Q: What does ML-r2SCAN+rVV10 give for (Te0.58Ge0.24Ti0.18)O2 glass (remark: a learned potential made the glass)?
A: The mass density ρ_m is 4.98 g/cc.

Q: What does ML-DFT (r2SCAN) give for intermetallic V2Fe3Pt3 in Pm?
A: The bulk modulus K is 188 GPa.

Task: estimate the ML-DFT (r2SCAN) result for Hf4TiIn4Au3 in Cm.
Answer: Drude plasma frequency 2.14 eV

Q: What does ML-r2SCAN on a learned potential's paths give for migration of the Ba vacancy in Ba3P6O6N8 in P-3 (ion charge: 1, path: the easiest)?
A: The diffusion energy barrier is 2.11 eV.

Q: What does ML-r2SCAN with HSE06's shift give for amorphous Sc36Y29La19Zr16 oxide (remark: a learned potential made the glass; this method failed a lab check)?
A: The estimated Tauc band gap is 5.28 eV.

Task: estimate the ML-DFT (r2SCAN) result for GdZnPO in R3c.
Answer: hole effective mass m_h* 0.47 m0

Task: estimate the ML-DFT (PBEsol) result for V2CoFe in Fm-3m.
Answer: intrinsic resistivity at 300 K 32.7 μΩ·cm

Task: estimate the ML-hybrid DFT (HSE06) result for silicon telluride(110) in C2 (from the bulk band edges).
Answer: ionization potential (IP) 5.71 eV